Formula; Space group; System; Functional; Remark; Result
Mn4GeO4(TeO3)I2; P21/m; -; ML-r2SCAN+U+rVV10; -; mean electron effective mass 3.6 electron masses
LaGa2Fe2; I4/mmm; -; ML-r2SCAN; -; plasma frequency 2.63 eV
amorphous Si63Mg34Al3 oxide; -; -; ML-r2SCAN; a learned potential made the glass; predicted gap with tail states 4.36 eV
Sr3Bi2B3P3O18; P-1; interstitial H, in the growth that favours it most; ML-r2SCAN with HSE06 band edges; further charges may be stable; formation energy with Fermi level in mid gap 0.95 eV
Y₄Ga₂Si₅; #10; -; ML-PBEsol; -; shear modulus 64 GPa
a-Si₁₇.₅Mg₁₂.₅Ga₅.₅In₃.₅O₆₁; -; -; ML-r2SCAN+rVV10; a learned potential made the glass; density 3.40 g/cm³
Au₂SiS₃; #2; -; ML-r2SCAN; -; mean electron effective mass 0.51 electron masses
Pd₂CuGa; #139; -; ML-r2SCAN; -; predicted band gap 0.00 eV
Cu₂BeSiS₄; #121; (001) facet, from the bulk band edges; ML-r2SCAN; -; ionization potential 4.48 eV
Ag3HfCl7; Cm; Ag vacancy; ML-r2SCAN with HSE06 band edges; further charges may be stable; transition level above valence band (0/-1) 0.83 eV
GdNi₂Ga₃; #191; (30-31) facet; ML-r2SCAN; -; work function 4.04 eV
LaVO4; I41/amd; N on O's site; ML-r2SCAN with HSE06 band edges; further charges may be stable; transition level above valence band (0/-1) 2.27 eV
Ca5Ta4O15; P321; Ta migration by the vacancy mechanism, charge: 2, path: the easiest; ML-r2SCAN on a learned potential's paths; -; migration barrier 2.41 eV
Mg2GeO4; Pnma; Sb on Ge's site; ML-DD-RSH-CAM; further charges may be stable; transition level above valence band (0/-1) 6.14 eV
HfBi₄; #124; -; ML-r2SCAN+rVV10; -; predicted band gap 0.00 eV
Ag₂O₃(110) (Fdd2)/KAgO(110) (I4/mmm) interface; -; -; ML-r2SCAN+rVV10 with HSE06 band edges; -; valence offset (film less substrate) -0.34 eV